These calculated values have been blurred a little, so none is exact

Task: estimate the approximate HSE06 result for silicon at a hafnium site beside a lanthanum atom occupying a zirconium site in HfZrO4 in Pc (an ordered alloy).
Answer: binding energy of the -1 complex 0.68 eV

Q: What does approximate HSE06 give for the Al_Zn-Cl_O pair in wurtzite ZnO in P63mc?
A: The binding energy (positive if they attract) (Al_Zn(+1) + Cl_O(+1) → Al_Zn–Cl_O(+2)) is -0.97 eV.

Task: estimate the approximate HSE06 result for the Mg_Zr-Y_Zr complex in monoclinic ZrO2 in P21/c (remark: the host may rearrange around Mg_Zr–Y_Zr(+2); the host may rearrange around Mg_Zr(+1); the host may rearrange around Y_Zr(+1)).
Answer: binding energy of the complex formed via Mg_Zr(+1) + Y_Zr(+1) → Mg_Zr–Y_Zr(+2) 0.84 eV

Task: estimate the approximate HSE06 result for a complex of a vacant Ga site and the Sn-on-Ga substitution at nearest-neighbour separation in β-Ga2O3 in C2/m (remark: Sn_Ga–v_Ga(+2) can rearrange into a lower defect; the host may rearrange around Sn_Ga–v_Ga(+2); Sn_Ga–v_Ga can rearrange into a lower defect; v_Ga(+1) can rearrange into a lower defect; the host may rearrange around v_Ga(+1); v_Ga can rearrange into a lower defect).
Answer: pair binding energy (Sn_Ga(+1) + v_Ga(+1) → Sn_Ga–v_Ga(+2)) 0.04 eV

Task: estimate the approximate HSE06 result for the B-on-Si substitution next to one Cu atom in an interstitial position in silicon.
Answer: binding energy (positive if they attract) (Fermi level at the valence band's top) 0.53 eV

Q: What does approximate HSE06 give for a complex of a vacancy on the Ge site and interstitial F in germanium?
A: The energy gain upon v_Ge(-2) + F_i(-1) → v_Ge–F_i(-3) is 0.9 eV.

Task: estimate the approximate HSE06 result for Al occupying one Ga site and the Be interstitial side by side in wurtzite GaN.
Answer: binding energy of the neutral pair -0.13 eV

Task: estimate the approximate HSE06 result for Ba on Hf's site next to a vacancy of O in m-HfO2.
Answer: binding energy associated with Ba_Hf(-2) + v_O(-1) → Ba_Hf–v_O(-3) 0.98 eV

Task: estimate the approximate HSE06 result for P in place of one Si atom next to the Si vacancy in β-Si3N4 (remark: the host may rearrange around P_Si–v_Si(+1); P_Si–v_Si can rearrange into a lower defect; v_Si can rearrange into a lower defect).
Answer: stabilization energy of the pair in P_Si(+1) + v_Si(0) → P_Si–v_Si(+1) 0.8 eV

Q: What does approximate HSE06 give for Cl substituting for O in the first coordination shell of Hf at a site normally held by Al in α-Al2O3 in R-3c?
A: The binding energy when E_F lies at mid-gap is -0.66 eV.

Task: estimate the approximate HSE06 result for Si on B's site next to Si on B's site in cubic BAs.
Answer: binding energy (positive if they attract) (Si_B(+1) + Si_B(+1) + 2 e⁻ → Si_B–Si_B(0)) 0.2 eV

Q: What does approximate HSE06 give for Si at a site normally held by Ga directly beside a vacancy left by a missing Zn atom in InGaZnO4 in P2/m (an ordered alloy)?
A: The binding energy evaluated at mid-gap is 1.09 eV.

Task: estimate the approximate HSE06 result for one Na atom in place of a host Mg atom with Li at a site normally held by Mg as its nearest neighbour in MgO in Fm-3m.
Answer: binding energy of the complex formed via Li_Mg(0) + Na_Mg(0) → Li_Mg–Na_Mg(0) 0.28 eV

Task: estimate the approximate HSE06 result for the 1NN complex of one P atom in place of a host Si atom with a single Si vacancy in zinc-blende SiGe in F-43m (an ordered alloy) (remark: P_Si–v_Si(-2) can rearrange into a lower defect; P_Si–v_Si can rearrange into a lower defect; P_Si(+1) can rearrange into a lower defect).
Answer: binding energy (attraction positive) for P_Si(+1) + v_Si(-3) → P_Si–v_Si(-2) 0.9 eV

Task: estimate the approximate HSE06 result for the Hf_La-O_i pair in A-type La2O3 (remark: the host may rearrange around Hf_La–O_i(-3)).
Answer: binding energy (attraction positive) for Hf_La(-1) + O_i(-2) → Hf_La–O_i(-3) 0.25 eV

Q: What does approximate HSE06 give for a vacant Ca site beside O on the F site in CaF2 in Fm-3m (remark: O_F–v_Ca can rearrange into a lower defect; the host may rearrange around O_F(+2); the host may rearrange around v_Ca(+1); a lower state of v_Ca(+1) may be missing)?
A: The binding energy for E_F pinned at the host's own trapped hole's level is 2.19 eV.

Task: estimate the approximate HSE06 result for a single Si atom replacing Al in the first coordination shell of Li substituting for Al in wurtzite AlN in P63mc.
Answer: defect-pair binding energy for Li_Al(-2) + Si_Al(+1) → Li_Al–Si_Al(-1) 0.89 eV

Task: estimate the approximate HSE06 result for In on Cd's site next to P on Te's site in zinc-blende CdTe.
Answer: binding energy (positive if they attract) (In_Cd(+1) + P_Te(-1) → In_Cd–P_Te(0)) 0.51 eV

Task: estimate the approximate HSE06 result for Zn on the Sn site next to Zn in place of one Sn atom in rutile SnO2 (remark: the host may rearrange around Zn_Sn–Zn_Sn(-1)).
Answer: binding energy (positive if they attract) (Zn_Sn(-1) + Zn_Sn(0) → Zn_Sn–Zn_Sn(-1)) 1.43 eV

Task: estimate the approximate HSE06 result for Si substituting for Ga adjacent to Si occupying one As site in zinc-blende GaAs.
Answer: energy gain upon Si_As(-1) + Si_Ga(+1) → Si_As–Si_Ga(0) 0.65 eV

Q: What does approximate HSE06 give for O on C's site next to interstitial C in diamond?
A: The energy gain upon O_C(0) + C_i(0) → O_C–C_i(0) is 9.56 eV.

Q: What does approximate HSE06 give for Al substituting for Si and F occupying one O site side by side in Si2N2O in Cmc21?
A: The binding energy for Al_Si(-1) + F_O(-1) → Al_Si–F_O(-2) is -0.5 eV.

Q: What does approximate HSE06 give for the O-on-As substitution and the Te-on-As substitution side by side in B3 AlAs?
A: The charge-conserving binding energy for O_As(+1) + Te_As(+1) → O_As–Te_As(+2) is 0.42 eV.

Task: estimate the approximate HSE06 result for one Cl atom in place of a host S atom and Mo occupying one W site side by side in 2H-WS2 in P63/mmc.
Answer: binding energy evaluated at the conduction band's bottom 0.15 eV